Estimates, from a fitted model

ML-estimated band-gap energy [eV]:
C2/c SmO2: 4.65
Ba<sub>1.2</sub>InAsPb<sub>0.8</sub>Se<sub>5</sub>: 1.65
SeS<sub>0.9</sub>N<sub>0.1</sub>: 2.14
Nd3Fe0.75Mn0.25O6: 2.35
BeP<sub>2</sub>Sr<sub>2</sub>: 1.67
In<sub>1.1</sub>Cu<sub>0.8</sub>Se<sub>2.2</sub>: 1.03
Al<sub>4</sub>O<sub>11</sub>Sr<sub>5</sub>: 5.48
Rb<sub>2</sub>Se<sub>4</sub>Zn<sub>3</sub>: 3.04
EuLi<sub>0.85</sub>Ag<sub>0.15</sub>PSe<sub>4</sub>: 1.99
AgNb<sub>2</sub>O<sub>10</sub>P: 2.34
NdSe<sub>6</sub>Tb<sub>3</sub>: 1.51
CdAg4Se2O5: 2.17
Ge<sub>4</sub>HoIn<sub>2</sub>Ir<sub>4</sub> (#121): 0.30
AgHg<sub>2</sub>InTe<sub>4</sub>: 0.19
Cu<sub>3</sub>NbS<sub>3.87</sub>Se<sub>0.13</sub>: 2.55
Ga<sub>1.95</sub>Rh<sub>0.05</sub>O<sub>3</sub>: 4.43
Te<sub>0.6</sub>PbSe<sub>0.28</sub>S<sub>0.05</sub>O<sub>0.07</sub>: 0.36
Bi<sub>4</sub>N<sub>4</sub>O<sub>19</sub>Rb<sub>4</sub>Zn: 3.10
O<sub>4</sub>Se<sub>4</sub>Tb<sub>4</sub>W: 0.79
CeNdS<sub>3</sub>: 1.34
AgCsSe<sub>3</sub>Zr (#63): 1.13
H<sub>5</sub>O<sub>8</sub>TlV<sub>2</sub>: 2.87
Cs<sub>2</sub>FeO<sub>2</sub>: 2.18
Ni<sub>0.92</sub>Co<sub>0.08</sub>Se<sub>2</sub>: 0.43